Estimates for ideal, clean interfaces

Fm-3m Al(100) on Pbam Ca2SnO4(010); ML-r²SCAN+rVV10 (remark: this method failed a lab check: work of separation); work of separation: 2.24 J/m²
cubic gallium phosphide (100)/tetragonal zinc gallium selenide (100) interface; ML-r²SCAN+rVV10; work of separation: 0.68 J/m²
trigonal tellurium(101̄0)/tetragonal germanium dioxide (110) interface; ML-r²SCAN+rVV10; work of separation: 0.36 J/m²
P4/mbm YB4(100) on Pnma Ru2Si(001); ML-r²SCAN+rVV10; work of separation: 3.32 J/m²
orthorhombic BaPdS₂(110)/trigonal barium magnesium niobate (101̄2) interface; ML-r²SCAN+rVV10; work of separation: 0.88 J/m²
cubic LaMg₃(110)/trigonal Sb₂Te(0001) interface; ML-r²SCAN+rVV10; work of separation: 1.09 J/m²
tetragonal yttrium tetraboride (001)/hexagonal hafnium(101̄0) interface; ML-r²SCAN+rVV10; work of separation: 5.42 J/m²
titanium disilicide (001) [Fddd]/cubic lithium oxide (111) interface; ML-r²SCAN+rVV10 (remark: this method failed a lab check: work of separation); work of separation: 0.73 J/m²
orthorhombic PbBi₂S₄(001)/cubic potassium hexafluorosilicate (110) interface; ML-r²SCAN+rVV10; work of separation: 0.24 J/m²
hexagonal titanium diboride (0001)/rhombohedral manganese titanate (0001) interface; ML-r²SCAN+rVV10 (remark: this method failed a lab check: work of separation); work of separation: 3.45 J/m²
cubic HfRu(111)/cubic BaNbO₃(100) interface; ML-r²SCAN+rVV10; work of separation: 2.63 J/m²
Fm-3m Au(110) on P-43m Cu3NbSe4(110); ML-r²SCAN+rVV10 (remark: this method failed a lab check: work of separation); work of separation: 1.15 J/m²
tetragonal platinum manganese (001)/tetragonal silver indium sulfide (101) interface; ML-r²SCAN+rVV10 (remark: this method failed a lab check: work of separation); work of separation: 2.18 J/m²
cubic sodium selenide (110)/cubic indium phosphide (110) interface; ML-r²SCAN+rVV10; work of separation: 0.52 J/m²
cubic Cu₃Au(110)/titanium dioxide (101) [I4₁/amd] interface; ML-r²SCAN+rVV10 (remark: this method failed a lab check: work of separation); work of separation: 0.98 J/m²
Im-3m Ta(110) on P4/mmm SrNb4O6(001); ML-r²SCAN+rVV10; work of separation: 2.17 J/m²